ML estimates:

When Fm-3m NbN(100) covered by Fd-3m YNi2(100) is calculated with ML-r2SCAN+rVV10, the ΔΦ (YNi2 relative to NbN) is 0.7 eV.